Estimated by a model fitted to DFT

| Compound | Functional | Remark | Interfacial work of separation [J m-2] |
|---|---|---|---|
| Pm-3m CuAu3(110) on P-6m2 WC(10-10) | ML-predicted r2SCAN+rVV10 | - | 2.86 |
| magnesium orthogermanate (110)/hexagonal copper aluminum oxide (101̄0) interface | ML-predicted r2SCAN+rVV10 | - | 1.01 |
| AuZn(110)/magnesium hydride (100) interface | ML-predicted r2SCAN+rVV10 | this method failed a lab check: work of separation | 1.12 |
| Pm-3m Na3OCl(110) on I-42m Cu2CdSnTe4(101) | ML-predicted r2SCAN+rVV10 | - | 0.79 |
| magnesium fluoride (101)/SrMg₂N₂(101̄1) interface | ML-predicted r2SCAN+rVV10 | - | 0.94 |
| Ru₅Si₃(100)/NbIr₃(100) interface | ML-predicted r2SCAN+rVV10 | - | 5.5 |
| Pmmm KAuO2(011) on Pnna BiNbO4(010) | ML-predicted r2SCAN+rVV10 | - | 0.5 |
| ZrRh₃(110)/magnesium aluminate (100) interface | ML-predicted r2SCAN+rVV10 | this method failed a lab check: work of separation | 2.7 |
| iron(110)/4H silicon carbide (0001)A interface | ML-predicted r2SCAN+rVV10 | this method failed a lab check: work of separation | 4.43 |
| Pt₂Ge₃(201)/FeNi₃(100) interface | ML-predicted r2SCAN+rVV10 | - | 3.63 |
| CuAu(101)/dimolybdenum nitride (101) stack | ML-predicted r2SCAN+rVV10 | this method has passed no lab check, and failed one on pairs that react | 2.68 |
| lead(110)/iron(111) interface | ML-predicted r2SCAN+rVV10 | - | 2.64 |
| gallium phosphate (101̄0)/hexagonal molybdenum disulfide (0001) interface | ML-predicted r2SCAN+rVV10 | - | 0.21 |
| dititanium oxide (101̄0)/titanium nitride (100) interface | ML-predicted r2SCAN+rVV10 | - | 3.53 |
| Zr₅Ge₃(0001)/titanium diboride (0001) interface | ML-predicted r2SCAN+rVV10 | - | 4.75 |
| V₃Ge(110)/calcium zirconate (001) interface | ML-predicted r2SCAN+rVV10 | this method failed a lab check: work of separation | 2.27 |
| Fm-3m Al(110) on Cmcm BaZnOS(011) | ML-predicted r2SCAN+rVV10 | this method failed a lab check: work of separation | 0.96 |
| P4/mbm Mo3B2(201) on P63/mmc Tm(10-11) | ML-predicted r2SCAN+rVV10 | - | 3.76 |
| CuZn(110)/thorium dioxide (111) stack | ML-predicted r2SCAN+rVV10 | this method failed a lab check: a work of adhesion's change between two substrates | 0.76 |
| tantalum hemicarbide (101̄0)/InSbS₃(001) interface | ML-predicted r2SCAN+rVV10 | this method failed a lab check: work of separation | 3.6 |
| zirconium carbide (100)/strontium hydride (100) interface | ML-predicted r2SCAN+rVV10 | this method failed a lab check: work of separation | 1.27 |
| Pm-3m MgPd(110) on Pa-3 SrN2O6(110) | ML-predicted r2SCAN+rVV10 | this method failed a lab check: work of separation | 0.59 |
| ruthenium(101̄1)/tungsten diphosphide (010) interface | ML-predicted r2SCAN+rVV10 | - | 4 |
| Zr₃AlN(001)/nickel monosilicide (111) interface | ML-predicted r2SCAN+rVV10 | - | 4.49 |
| Pm-3m TmAu(100) on I41/a SrWO4(001) | ML-predicted r2SCAN+rVV10 | this method failed a lab check: work of separation | 1.6 |
| zinc metatitanate (0001)/barium iodide (001) interface | ML-predicted r2SCAN+rVV10 | - | 0.8 |
| ThNi₂(0001)/monoclinic gallium oxide (100) interface | ML-predicted r2SCAN+rVV10 | this method failed a lab check: work of separation | 1.87 |
| Pnma ZrPtGe(001) on Fd-3m Ge(111) | ML-predicted r2SCAN+rVV10 | this method failed a lab check: work of separation | 2.48 |
| Fm-3m Ir(110) on P42/mnm MgF2(110) | ML-predicted r2SCAN+rVV10 | this method failed a lab check: work of separation | 0.7 |
| iron diarsenide (010)/lanthanum gallate (100) interface | ML-predicted r2SCAN+rVV10 | - | 0.56 |
| tetrairon nitride (110)/sodium magnesium fluoride (010) interface | ML-predicted r2SCAN+rVV10 | this method failed a lab check: work of separation | 0.89 |
| AgLaOS(102)/zinc aluminum telluride (100) interface | ML-predicted r2SCAN+rVV10 | - | 0.36 |